ML-DFT (r2SCAN) predicts that Mo3S4 in C2/m has a bulk modulus of 126 GPa. ML-hybrid DFT (HSE06) gives Sr on Ag's site in AgGaS2 in Pna21 (remark: further charges may be stable) a transition level above valence band (+1/0) of 2.4 eV. ML-DFT (r2SCAN) predicts that As2O5 in C2/c has a static permittivity of 12. ML-r²SCAN+rVV10 with HSE06 band edges predicts that Ca-ended CaZrO3(010) covered by CuPd(110) has an electron barrier of 2.5 eV.